Values estimated by a neural network for known or invented materials (not calculations):

In15Cu12Ir4Pd4Rh5 (P-3m1)
functional: ML-DFT (r2SCAN)
interband ε2 (1 eV): 33

Pr6PtBa5 (Cmmm)
functional: ML-DFT (r2SCAN)
interband ε2 (1 eV): 32

MgGe2Al6 (C2/m)
functional: ML-DFT (r2SCAN)
interband ε2 (1 eV): 76

La3Al2Ga9Ir2 (P-42m)
functional: ML-DFT (r2SCAN)
interband ε2 (1 eV): 37